Properties predicted by machine learning for known or invented materials (not simulated directly).

Compound; Symmetry; Case; Method; Remark; Result
zinc; Fm-3m; single silicon impurity atom; ML-r²SCAN; -; enthalpy of solution from the pure element 0.87 eV
junction between GaP0.3125Sb0.6875 and In0.6875Al0.3125As on a (001) InP substrate; -; -; ML-HSE06+SOC; this method failed a lab check; conduction band offset of the second layer with respect to the first layer -0.45 eV
interface between Hf3Ni and a-ZrO2; -; -; ML-r²SCAN; a learned potential made the glass; rigid work of separation 4.28 J/m^2
B10H17; P-1; (111) surface; ML-r²SCAN+rVV10; -; surface energy 0.12 J/m^2
Ca2ZrO4; Pbam; vacancy-mediated Ca self-diffusion, ion charge: 2, path: the easiest; ML-r²SCAN on a learned potential's paths; -; E_m 0.80 eV
Cs3CrCu3Mo3O13; I-4; -; ML-r²SCAN; -; average electron effective mass 6.7 m_0
TaNi5I2; P4/mmm; (102) surface; ML-r²SCAN; -; r²SCAN ΔE_ads(H) -0.46 eV
Ba2GaO3; P-1; 300 K; ML-r²SCAN; -; phonon thermal conductivity of the isotopically pure crystal 1.66 W/m-K